{"compound": "MnRuGa2", "space_group": "Fm-3m", "method": "ML-DFT (r2SCAN)", "density of states at the Fermi level [per eV per atom]": 0.368}
{"compound": "LaBeSb", "space_group": "Cmcm", "method": "ML-r²SCAN+rVV10", "absorptive part of the interband relative permittivity at 1.25 eV": 12.1}
{"compound": "SrMg4P3", "space_group": "P4/mmm", "method": "ML-DFT (r2SCAN)", "bulk/shear modulus ratio": 1.75}
{"compound": "CaFeIO6", "space_group": "P312, No. 149", "method": "ML-DFT (r2SCAN)", "Curie–Weiss temperature [K]": -54}
{"compound": "KCuS", "space_group": "Pnma, No. 62", "system": "phosphorus-on-sulfur substitution", "method": "ML-r²SCAN+rVV10 with HSE06 band edges", "remark": "further charges may be stable", "(-/0) CTL below the CBM [eV]": 1.24}
{"compound": "Ca6N3HI2", "space_group": "P-3m1", "method": "ML-r²SCAN+rVV10", "ΔE(VB1–VB2) [eV]": 0.000}
{"compound": "fcc Pd(100) contact to orthorhombic Rb2S3(010)", "method": "ML-r²SCAN+rVV10 with HSE06 band edges", "remark": "this method failed a lab check", "hole barrier height [eV]": 1.50}
{"compound": "ZnYON", "space_group": "P3m1, No. 156", "method": "ML-DFT (r2SCAN)", "r2SCAN band gap without spin-orbit coupling [eV]": 2.51}
{"compound": "BaRuIr2Ga4", "space_group": "R-3m, No. 166", "method": "ML-DFT (r2SCAN)", "predicted Eg^SOC [eV]": 0.00}
{"compound": "Ra2AgO2F", "space_group": "R-3m, No. 166", "method": "ML-r²SCAN shifted to the HSE06 gap", "refractive index for 589 nm light polarised parallel to the c-axis": 1.87}
{"compound": "ordered Ba0.75Sr0.25HF", "space_group": "Pnma, No. 62", "method": "ML-r²SCAN with spin–orbit coupling", "spin-splitting parameter α of the valence band [eV Å]": 0.0000}
{"compound": "Ba2BiInAu6", "space_group": "I4/m, No. 87", "method": "ML-DFT (r2SCAN)", "abs. cross section per particle volume (small sphere in water, 700–1350 nm) [μm²/μm³]": 5.12}